Formula, Symmetry, Functional, Conduction spin splitting coefficient α [eV Å]
CaYAgTe3, P21/m, ML-r2SCAN with spin–orbit coupling, 0.000
Gd2MgHfO6, Imm2, ML-r2SCAN with spin–orbit coupling, 0.085
Cs5CuO2Se, P4/mmm, ML-r2SCAN with spin–orbit coupling, 0.000
Cs2K2TeO5, P42/mnm, ML-r2SCAN with spin–orbit coupling, 0.000